# Properties predicted by machine learning

When GaSb/In0.4375Al0.5625As0.375Sb0.625 (substrate: GaSb(001)) is calculated with ML-HSE06 with spin–orbit coupling (remark: this method failed a lab check), the electron barrier from the first layer into the second is 0.09 eV.